These calculated values have been blurred a little, so none is exact.

Evaluating the VBO (film − the substrate) for trigonal SnS2(0001)/orthorhombic AlInN2(010) [wurtzite (10-10)] with approximate r2SCAN+rVV10 with HSE06 band edges gives about -0.7 eV.
The approximate r2SCAN+rVV10 with HSE06 band edges number for the VBO (film − the substrate) of P41212 SiO2(101) on R-3m Ba3As2O8(0001) is about -2.17 eV.
The VBO (film − the substrate) for R-3m Bi2Te2S(0001) on P42/nmc HfO2(101), according to approximate r2SCAN+rVV10 with HSE06 band edges, is about 2.68 eV.
Density functional theory with approximate r2SCAN+rVV10 with HSE06 band edges puts the VBO (film − the substrate) for hexagonal CdS(0001)A/trigonal Ge2As2Te5(0001) at -0.71 eV.
Approximate r2SCAN+rVV10 with HSE06 band edges | cubic InAs(110)/cubic AlAs(100) | VBO (film − the substrate) | 0.82 eV
The approximate r2SCAN+rVV10 with HSE06 band edges value of the VBO (film − the substrate) for P63/mmc Zr2N2S(0001) on Pnma TaVO5(010) is about 2.44 eV.
The predicted VBO (film − the substrate) for hexagonal SrAgP(10-10)/tetragonal MnO2(100), using approximate r2SCAN+rVV10 with HSE06 band edges, is about 2.00 eV.
The approximate r2SCAN+rVV10 with HSE06 band edges value of the VBO (film − the substrate) for tetragonal AgYTe2(001)/orthorhombic Ca3VN3(100) is -0.5 eV.
Modelling P42/nmc ZrO2(001) on C2/c MgGeO3(110) with approximate r2SCAN+rVV10 with HSE06 band edges, one finds that the VBO (film − the substrate) is -0.20 eV.
In the case of monoclinic La2Si2O7(011)/orthorhombic ZnSiN2(010), the VBO (film − the substrate) from approximate r2SCAN+rVV10 with HSE06 band edges is -0.48 eV.
Next is tetragonal NiSi3P4(100)/cubic Sc2O3(100), where approximate r2SCAN+rVV10 with HSE06 band edges puts the VBO (film − the substrate) at 3.72 eV.
